Machine-learning estimates, not calculations

At the surrogate r2SCAN+rVV10 level, P4/nmm ZrSiS(001) on C2221 Y3TaO7(010) (remark: this method failed a lab check: work of separation) shows a work of separation (WoS) of 0.85 J/m^2. According to surrogate r2SCAN+rVV10, FeAl6(100) (Cmcm) grown on TbNiSb(110) (F-43m) (remark: this method failed a lab check: work of separation) has a work of separation (WoS) of 2.15 J/m^2. According to surrogate r2SCAN+rVV10, YGe(001) (Cmcm) grown on PbS(100) (Fm-3m) (remark: this method failed a lab check: work of separation) has a work of separation (WoS) of 1.2 J/m^2. According to surrogate r2SCAN+rVV10, ScNiBi(110) (F-43m) grown on KAgO(101) (I4/mmm) has a work of separation (WoS) of 0.7 J/m^2.